Estimates, from a fitted model

For each compound: ML-estimated bandgap [eV]; ML-estimated Debye characteristic temperature [K]; ML-estimated bulk modulus [GPa]
CsBrO2.8S0.2 = 5.0 171 16.8
MgCs2Ge3S8 = 3.2 206 21.0
Sn0.47Ge0.53Se = 1.0 197 37.1
Na0.5Sn0.8Ge0.2Pb1.75S4 = 1.7 194 34.1
NaZnN0.01Sb0.99 = 0.44 196 31.2
HClO4 (I4_1/a) = 8.4 243 12.4
Sr2Pr3Sb3O14 = 4.3 443 138
Lu0.87Sc0.13VO4 = 3.7 417 147
KZn2FeCl2O3 = 2.9 262 34.3
V3Ca2KO10 = 2.9 383 48.7
Ce3WO7 = 2.0 368 121
SrTi0.85Ge0.15O3 (Pm-3m) = 3.2 530 169
CrI2.55Br0.45 = 1.0 148 17.7
YNdSe2S = 1.8 256 68
Cd3.75Zn0.25GeS6Co0.005 = 2.6 231 47.5
Cs2SnBr0.83Cl5.17 = 4.1 130 10.7
Cd2.9Sr0.1P2 = 0.78 227 64
Ge0.97Sn0.03S = 1.6 267 35.8
BH6CCl4O3 = 5.8 237 10.5
VBaNO2 = 2.0 314 62
Bi2Tl2SmS7 = 1.1 183 36.1
Y4TiS4O4 = 1.0 384 96
Au2SnRb2Te4 = 1.2 120 16.7
Na2AgP = 1.2 259 31.9
TlAs0.3B0.7Se2 = 1.7 136 23.7
As4Os = 0.29 389 138
Cu3NbS3.21Se0.79 = 2.4 284 44.5
VLaSe4 = 0.9 202 49.1
Ga3InBaO7 = 4.0 382 107
Sn2I3SbSe0.27S1.73 (Cmcm) = 1.6 147 20.8
HgCuSiSe4 = 1.5 201 46.4
Cu0.8Zn0.2O = 1.7 354 116